Machine-learning estimates, not calculations

m-hafnia, Sc_Hf-Mo_Hf pair; surrogate HSE06; E_bind for Mo_Hf⁺² + Sc_Hf⁻¹ -> (Mo_Hf-Sc_Hf)⁺¹ (positive if bound): 0.55 eV
rutile titanium dioxide, Ti_i-Zn_Ti pair; ML-estimated HSE06; E_bind for neutral pair from neutral constituents (positive if bound): 6.09 eV
monoclinic zirconium dioxide (P21/c), Co_i-Ge_Zr pair; estimated HSE06; E_bind for Ge_Zr⁻² + Co_i⁰ -> (Ge_Zr-Co_i)⁻² (positive if bound): 0.58 eV
alpha-quartz germania (P3121), C_Ge-Al_Ge pair; ML-predicted HSE06; E_bind for Al_Ge⁺¹ + C_Ge⁺¹ -> (Al_Ge-C_Ge)⁺² (positive if bound): 0.5 eV
diamond cubic Si (Fd-3m), interstitial F next to interstitial Ni; ML-predicted HSE06; E_bind for F_i⁺¹ + Ni_i⁰ -> (F_i-Ni_i)⁺¹ (positive if bound): 0.21 eV
beta-Ga2O3 (C2/m), Cd on Ga's site next to Mg on Ga's site; ML-predicted HSE06; E_bind for Cd_Ga⁰ + Mg_Ga⁻¹ -> (Cd_Ga-Mg_Ga)⁻¹ (positive if bound): 0.16 eV
rhombohedral perovskite LAO, Sn_La-Nb_Al pair; ML-estimated HSE06; E_bind for EF at midgap (positive if bound): 0.06 eV
magnesium oxide (Fm-3m), Ti_Mg-Ti_Mg pair; ML-estimated HSE06; E_bind for Ti_Mg⁰ + Ti_Mg⁰ -> (Ti_Mg-Ti_Mg)⁰ (positive if bound): 0.35 eV
bixbyite In2O3 (Ia-3), Ge on In's site next to Te on O's site; ML-HSE06; E_bind for neutral pair from neutral constituents (positive if bound): 0.61 eV
alpha-Al2O3 (R-3c), Hf on Al's site next to interstitial Fe; ML-estimated HSE06; E_bind for Hf_Al⁺¹ + Fe_i⁺² -> (Hf_Al-Fe_i)⁺³ (positive if bound): -0.7 eV
IGZO (P2/m), Ta_Zn-Ga_In pair, ordered alloy phase; ML-estimated HSE06; E_bind for EF at midgap (positive if bound): 0.07 eV
wurtzite zinc oxide (P63mc), Be_i-Ga_Zn pair; estimated HSE06; E_bind for EF at the CBM (positive if bound): -0.72 eV
beta-silicon carbide, P_Si-Nb_Si pair; ML-predicted HSE06; E_bind for Nb_Si⁰ + P_Si⁺¹ + e⁻ -> (Nb_Si-P_Si)⁰ (positive if bound): 0.24 eV
beta-silicon nitride, Hf_Si-Ca_Si pair; estimated HSE06; E_bind for Ca_Si⁻² + Hf_Si⁰ -> (Ca_Si-Hf_Si)⁻² (positive if bound): 0.14 eV
rutile tin dioxide, Li_i-Al_Sn pair; estimated HSE06; E_bind for Al_Sn⁻¹ + Li_i⁺¹ -> (Al_Sn-Li_i)⁰ (positive if bound): 0.73 eV
disilicon dinitride oxide (Cmc21), Ni_i-Vac_O pair; ML-predicted HSE06; E_bind for Vac_O⁻¹ + Ni_i⁻¹ -> (Vac_O-Ni_i)⁻² (positive if bound): 1.94 eV
CaF2 (Fm-3m), O on F's site next to Te on F's site; estimated HSE06; E_bind for O_F⁰ + Te_F⁺¹ -> (O_F-Te_F)⁺¹ (positive if bound): 2.04 eV
CuAu-type InGaAs2, Be_i-Cd_Ga pair, ordered alloy phase; surrogate HSE06; E_bind for Cd_Ga⁻¹ + Be_i⁺² -> (Cd_Ga-Be_i)⁺¹ (positive if bound): 0.85 eV
2H-tungsten diselenide, Zn_W-Cl_Se pair; ML-predicted HSE06; E_bind for neutral pair from neutral constituents (positive if bound): 2.19 eV
HZO (Pc), Vac_Zr-K_Hf pair, ordered alloy phase; surrogate HSE06; E_bind for neutral pair from neutral constituents (positive if bound): 2.3 eV
zinc-blende GaP (F-43m), Cl on P's site next to interstitial H; ML-HSE06; E_bind for Cl_P⁺² + H_i⁺¹ -> (Cl_P-H_i)⁺³ (positive if bound): -0.62 eV
ZB gallium arsenide, Cr_i-Be_Ga pair; ML-estimated HSE06; E_bind for Be_Ga⁻¹ + Cr_i⁺¹ -> (Be_Ga-Cr_i)⁰ (positive if bound): 0.54 eV
diamond-cubic germanium, W_Ge-Si_Ge pair; ML-predicted HSE06; E_bind for neutral pair from neutral constituents (positive if bound): -0.05 eV
zinc-blende SiGe, F_Si-Al_Si pair, ordered alloy phase; surrogate HSE06; E_bind for EF at the CBM (positive if bound): 0.23 eV
carbon (Fd-3m), Fe_i-Si_C pair; surrogate HSE06; E_bind for Si_C⁰ + Fe_i⁰ -> (Si_C-Fe_i)⁰ (positive if bound): 0.38 eV
alpha-quartz SiO2 (P3221), C on O's site next to Y on Si's site; surrogate HSE06; E_bind for EF at the CBM (positive if bound): -1.16 eV
zinc-blende CdTe (F-43m), Al on Cd's site next to Ti on Cd's site; ML-predicted HSE06; E_bind for Al_Cd⁺¹ + Ti_Cd⁺¹ -> (Al_Cd-Ti_Cd)⁺² (positive if bound): -0.2 eV
h-BN (P63/mmc), Ag on B's site next to Ga on N's site; ML-estimated HSE06; E_bind for neutral pair from neutral constituents (positive if bound): 4.91 eV
wurtzite gallium nitride, P_N-Mn_Ga pair; ML-predicted HSE06; E_bind for Mn_Ga⁺¹ + P_N⁰ -> (Mn_Ga-P_N)⁺¹ (positive if bound): 0.81 eV
zinc-blende InP (F-43m), Mn on In's site next to Si on In's site; surrogate HSE06; E_bind for neutral pair from neutral constituents (positive if bound): 1.17 eV
zinc-blende ZnS (F-43m), Mo on Zn's site next to Zn on S's site; ML-estimated HSE06; E_bind for EF at midgap (positive if bound): 1.22 eV
2H-molybdenum disulphide (P63/mmc), Re_Mo-Mg_Mo pair; ML-HSE06; E_bind for EF at the CBM (positive if bound): 0.66 eV